ML-r²SCAN+rVV10 with HSE06 band edges gives KCl(110) (rock salt structure) with a Cr(110) overlayer a barrier height ΦBn of 1.65 eV.

ML-r²SCAN+rVV10 with HSE06 band edges predicts that CdF2(111) (fluorite structure) with a Ba(110) overlayer has a barrier height ΦBn of -0.16 eV.

ML-r²SCAN+rVV10 with HSE06 band edges gives W(110) on La2O3(0001) (A-type sesquioxide structure) a barrier height ΦBn of 1.45 eV.

ML-r²SCAN+rVV10 with HSE06 band edges predicts that SiO2(100) (rutile structure) with a Cu3Au(111) overlayer has a barrier height ΦBn of 2.55 eV.

ML-r²SCAN+rVV10 with HSE06 band edges predicts that LiF(110) (rock salt structure) with a Na(110) overlayer has a barrier height ΦBn of 4.33 eV.

ML-r²SCAN+rVV10 with HSE06 band edges gives LiTaO3(10−10) (lithium niobate structure) with a Bi(0001) overlayer a barrier height ΦBn of 1.58 eV.

ML-r²SCAN+rVV10 with HSE06 band edges gives HfO2(210) (polar orthorhombic hafnia structure) with a Re(0001) overlayer a barrier height ΦBn of 2.53 eV.

ML-r²SCAN+rVV10 with HSE06 band edges gives Li(110) on MgTiO3(10−14) (ilmenite structure) a barrier height ΦBn of 0.55 eV.

ML-r²SCAN+rVV10 with HSE06 band edges predicts that BaO-ended BaZrO3(001) (cubic perovskite structure) with a Pb(001) overlayer has a barrier height ΦBn of 2.00 eV.

ML-r²SCAN+rVV10 with HSE06 band edges predicts that Nb2O5(100) (B-type pentoxide structure) with a CuPd(110) overlayer has a barrier height ΦBn of 0.46 eV.

ML-r²SCAN+rVV10 with HSE06 band edges predicts that Bi(0001) on CaF2(111) (fluorite structure) has a barrier height ΦBn of 3.98 eV.

ML-r²SCAN+rVV10 with HSE06 band edges gives SrO(001) (rock salt structure) with a Co(0001) overlayer a barrier height ΦBn of 2.28 eV.

ML-r²SCAN+rVV10 with HSE06 band edges gives SrO(110) (rock salt structure) with a Ni(111) overlayer a barrier height ΦBn of 1.85 eV.

ML-r²SCAN+rVV10 with HSE06 band edges predicts that Al(111) on SnO2(100) (rutile structure) has a barrier height ΦBn of -0.60 eV.

ML-r²SCAN+rVV10 with HSE06 band edges gives ThO2(110) (fluorite structure) with a Pt(111) overlayer a barrier height ΦBn of 3.98 eV.

ML-r²SCAN+rVV10 with HSE06 band edges predicts that CuAu(101) on ZrO2-ended BaZrO3(001) (cubic perovskite structure) has a barrier height ΦBn of 2.00 eV.

ML-r²SCAN+rVV10 with HSE06 band edges gives K-ended KMgF3(001) (cubic perovskite structure) with an Ag(001) overlayer a barrier height ΦBn of 5.30 eV.

ML-r²SCAN+rVV10 with HSE06 band edges gives BaO-ended BaTiO3(001) (cubic perovskite structure) with a Pd(111) overlayer a barrier height ΦBn of 2.38 eV.

ML-r²SCAN+rVV10 with HSE06 band edges predicts that LiYF4(101) (scheelite structure) with a Ru(0001) overlayer has a barrier height ΦBn of 4.27 eV.

ML-r²SCAN+rVV10 with HSE06 band edges predicts that GaPO4(01−12) (berlinite structure) with a Ga(010) overlayer has a barrier height ΦBn of 2.38 eV.

ML-r²SCAN+rVV10 with HSE06 band edges gives W(110) on Li2SiO3(100) (lithium metasilicate structure) a barrier height ΦBn of 2.63 eV.

ML-r²SCAN+rVV10 with HSE06 band edges predicts that Zn(0001) on HfO2(100) (polar orthorhombic hafnia structure) has a barrier height ΦBn of 1.45 eV.

ML-r²SCAN+rVV10 with HSE06 band edges gives NaF(001) (rock salt structure) with a Ni(001) overlayer a barrier height ΦBn of 3.70 eV.

ML-r²SCAN+rVV10 with HSE06 band edges gives MgTiO3(0001) (ilmenite structure) with a Cr(110) overlayer a barrier height ΦBn of 0.70 eV.